Output of a DFT surrogate for known or invented materials.

We ran ML-HSE06 with spin–orbit coupling on the Al0.25Ga0.75As0.8125P0.1875–Ge heterointerface (substrate: GaAs(001)) (remark: this method failed a lab check) and found that its VBO (Al0.25Ga0.75As0.8125P0.1875 relative to Ge) is -0.8 eV.
When the AlAs–AlAsP (P fraction 0.125) heterointerface (substrate: In0.0625Al0.9375As(001)) is calculated with ML-HSE06 with spin–orbit coupling (remark: this method failed a lab check), the VBO (AlAs relative to AlAs0.875P0.125) is 0.0 eV.